Estimated by a model fitted to DFT

Crystal, Theory, Remark, Result
rutile IrO2 (100)/orthorhombic TaNi3 (010) junction, ML-r²SCAN+rVV10, -, work per unit area to separate the interface into two free surfaces 4.51 J m⁻²
Pm-3m LaSn3(110) on Fm-3m PbTe(100), ML-r²SCAN+rVV10, this method failed a lab check: work of separation, work per unit area to separate the interface into two free surfaces 0.84 J m⁻²
P6/mmm LaZn5(10-10) on P63/mmc Hf(0001), ML-r²SCAN+rVV10, -, work per unit area to separate the interface into two free surfaces 3.11 J m⁻²
α-Ga (111)/rhombohedral Bi4Se3 (0001) junction, ML-r²SCAN+rVV10, -, work per unit area to separate the interface into two free surfaces 0.66 J m⁻²
cubic La (100)/cubic Cu3Au (111) junction, ML-r²SCAN+rVV10, -, work per unit area to separate the interface into two free surfaces 2.58 J m⁻²
Pnma NiGe(001) on I4/mmm Ba2ZrS4(001), ML-r²SCAN+rVV10, this method failed a lab check: work of separation, work per unit area to separate the interface into two free surfaces 0.83 J m⁻²
orthorhombic InPO4 (011)/defect chalcopyrite ZnAl2Se4 (100) junction, ML-r²SCAN+rVV10, -, work per unit area to separate the interface into two free surfaces 1.41 J m⁻²
rock-salt ThP (100)/orthorhombic PtSi (011) junction, ML-r²SCAN+rVV10, -, work per unit area to separate the interface into two free surfaces 1.83 J m⁻²
monoclinic TaSe3 (10-2)/orthorhombic SrGd2O4 (001) junction, ML-r²SCAN+rVV10, this method failed a lab check: work of separation, work per unit area to separate the interface into two free surfaces 0.91 J m⁻²
R32 Ni3Se2(10-11) on I-4 Zr3Te(100), ML-r²SCAN+rVV10, -, work per unit area to separate the interface into two free surfaces 2.43 J m⁻²
F-43m InP(110) on Pnma LaInO3(110), ML-r²SCAN+rVV10, -, work per unit area to separate the interface into two free surfaces 1.13 J m⁻²
Pn-3m Cu2O(111) on 6H SiC(0001)B, ML-r²SCAN+rVV10, -, work per unit area to separate the interface into two free surfaces 2.27 J m⁻²
α-W (110)/perovskite GdScO3 (001) junction, ML-r²SCAN+rVV10, this method failed a lab check: work of separation, work per unit area to separate the interface into two free surfaces 2.67 J m⁻²
Fddd TiSi2(010) on P-1 Fe3Al2Si3(001), ML-r²SCAN+rVV10, this method failed a lab check: work of separation, work per unit area to separate the interface into two free surfaces 3.28 J m⁻²
Cmcm SrSn(010) on P63/mmc Ru(10-11), ML-r²SCAN+rVV10, -, work per unit area to separate the interface into two free surfaces 2.04 J m⁻²
cubic LaRu2 (100)/orthorhombic CoB (210) junction, ML-r²SCAN+rVV10, -, work per unit area to separate the interface into two free surfaces 3.63 J m⁻²
rhombohedral NaLuS2 (10-14)/cubic PtP2 (100) junction, ML-r²SCAN+rVV10, -, work per unit area to separate the interface into two free surfaces 0.83 J m⁻²
hexagonal NbSi2 (0001)/WC-type MoP (10-11) junction, ML-r²SCAN+rVV10, -, work per unit area to separate the interface into two free surfaces 4.2 J m⁻²
Cmcm NiB(010) on Pnnm RuSb2(110), ML-r²SCAN+rVV10, this method failed a lab check: work of separation, work per unit area to separate the interface into two free surfaces 1.5 J m⁻²
Pb (001) on a Ti-ended Ti5Si3 (10−11) (Mn5Si3 structure) substrate, ML-r²SCAN+rVV10, "this method has passed no lab check, and failed one on pairs that react", reversible work per unit area to separate the interface into two free surfaces 1.91 J m⁻²
CsCl-type SmRh (110)/B2 PrMg (111) junction, ML-r²SCAN+rVV10, -, work per unit area to separate the interface into two free surfaces 2.27 J m⁻²
orthorhombic PbBi2S4 (001)/tetragonal Sr3Ti2O7 (001) junction, ML-r²SCAN+rVV10, -, work per unit area to separate the interface into two free surfaces 0.43 J m⁻²
cubic PdCu3 (111)/zinc-blende ZnTe (111)A junction, ML-r²SCAN+rVV10, this method failed a lab check: work of separation, work per unit area to separate the interface into two free surfaces 1.2 J m⁻²
Pm-3m LaPb3(111) on P63mc PbI2(0001), ML-r²SCAN+rVV10, this method failed a lab check: work of separation, work per unit area to separate the interface into two free surfaces 0.27 J m⁻²